Estimated by a model fitted to DFT

At the ML-predicted r²SCAN+rVV10 level, the Zr3Te(110)/PaIr3(110) interface shows a work of separation of 5.96 J m-2.
At the ML-predicted r²SCAN+rVV10 level, the PtSb(10-10)/ScPd3(110) interface shows a work of separation of 3.08 J m-2.
According to ML-predicted r²SCAN+rVV10, the Ti2AlN(0001)/cesium hexafluorogermanate (111) interface (remark: this method failed a lab check: work of separation) has a work of separation of 0.58 J m-2.
According to ML-predicted r²SCAN+rVV10, the indium(101)/lanthanum rhodate (110) interface (remark: this method failed a lab check: work of separation) has a work of separation of 2.23 J m-2.
According to ML-predicted r²SCAN+rVV10, the bismuth(0001)/sodium fluoride (100) interface (remark: this method failed a lab check: work of separation) has a work of separation of 0.21 J m-2.
According to ML-predicted r²SCAN+rVV10, a titanium aluminide (101) coating on Ga-terminated Ti2GaC(0001) (211 MAX type) (remark: this method has passed no lab check, and failed one on pairs that react) has a work of separation of 3.27 J m-2.
According to ML-predicted r²SCAN+rVV10, P4/mmm MnPt(101) on Pm-3m LuPd(110) has a work of separation of 3.03 J m-2.
At the ML-predicted r²SCAN+rVV10 level, the hafnium(0001)/strontium sulfide (100) interface (remark: this method failed a lab check: work of separation) shows a work of separation of 1.11 J m-2.
According to ML-predicted r²SCAN+rVV10, the BaPd(010)/ditantalum nitride (11-2-1) interface has a work of separation of 1.41 J m-2.
At the ML-predicted r²SCAN+rVV10 level, the cubic lanthanum(110)/CuBSe2(101) interface (remark: this method failed a lab check: work of separation) shows a work of separation of 2.18 J m-2.
At the ML-predicted r²SCAN+rVV10 level, I4/mmm TaNi2(110) on Cmcm YGe(001) shows a work of separation of 2.79 J m-2.
At the ML-predicted r²SCAN+rVV10 level, the CuAu(110)/Sb2TeSe2(0001) interface (remark: this method failed a lab check: work of separation) shows a work of separation of 0.95 J m-2.